Surrogate-model predictions

Formula; Space group; System; Functional; Result
4H-SiC; P63mc; In on C's site next to Mg on Si's site; ML-estimated HSE06 hybrid DFT; binding energy of the complex (positive if bound) for neutral pair from neutral constituents 2.74 eV
monoclinic HfO2; P21/c; As on Hf's site next to Sc on Hf's site; ML-HSE06 hybrid DFT; binding energy of the complex (positive if bound) for As(Hf)^-1 + Sc(Hf)^-1 → (As(Hf)-Sc(Hf))^-2 -0.05 eV